Machine-learning estimates for materials that may not exist (not first-principles results)

Crystal & Symmetry & System & Theory & Remark & Result \\
\hline
amorphous Si$_{24.8}$Sr$_{10.1}$Y$_{3.9}$O$_{52.7}$N$_{8.6}$ & - & - & ML-DFT (r2SCAN) & a learned potential made the glass & formation energy -2.9 eV/atom \\
Ir$_{2}$Cu$_{4}$Co$_{2}$Tl$_{2}$O$_{15}$ & P3$_{1}$21, No. 152 & (10$\bar{1}$0) surface plane & ML-RPBE & - & adsorption energy of OOH by RPBE 3.8 eV \\